About these data: all values are estimated by a machine-learned model of the named method and are neither calculated nor measured. Some random noise has been added.

Checked the ML-r2SCAN+rVV10 work of separation for W(110) deposited over O at an areal density of 12.1 nm^-2 on Hf-ended SrHfO3(101) (orthorhombic perovskite structure) (remark: this method failed a lab check: a work of adhesion's change between two substrates) and got 1.4 J/m².
In ML-r2SCAN, the relaxed interfacial work of separation associated with the Sb(0001)-on-ZnO(10-10) (wurtzite structure) interface carrying an amount of S equivalent to 1.83 ML (remark: not checked against measurements) is 0.32 J/m2.
Estimated impurity-modified work of separation for baddeleyite-type HfO2(-111) covered first with 0.89 ML of S and then with Pd(001) (remark: not checked against measurements) (ML-r2SCAN): 0.2 J/m².
The ML-r2SCAN result for the relaxed adhesion energy (work per area to split the interface, minimized over which surface keeps the impurity) of W(110) on tetragonal zirconia-type ZrO2(101) with 11.7 atoms/nm² of Cl between them (remark: not checked against measurements) is 0.0 J/m².
[ML-r2SCAN] The interfacial work of separation (both surfaces relaxed, impurity retained by the one that binds it more strongly) for ZrO2-ended BaZrO3(001) (cubic perovskite structure) covered first with an amount of C equivalent to 0.33 ML and then with Ag(111) (remark: not checked against measurements) is about 0.36 J/m2.
For the relaxed separation energy per unit area of the Y(0001)/HfO2(210) (polar orthorhombic hafnia structure) interface after the addition of 7.0 Si atoms per square nanometre (remark: this method failed a lab check: a work of adhesion's change between two substrates), ML-r2SCAN+rVV10 yields 2.5 J/m2.
The relaxed interfacial work of separation obtained with ML-r2SCAN for the Ag(001)/Ta2B(101) (CuAl2 structure) junction incorporating 9.2 atoms of C per square nanometre (remark: not checked against measurements) is 1.2 J/m².
Applied to the W(110)/α-cristobalite-type SiO2(101) stack with S at 9.8 atoms per nm² between the layers (remark: this method failed a lab check: a work of adhesion's change between two substrates), ML-r2SCAN+rVV10 gives the interfacial work of separation (both surfaces relaxed, impurity retained by the one that binds it more strongly) as 0.5 J/m².
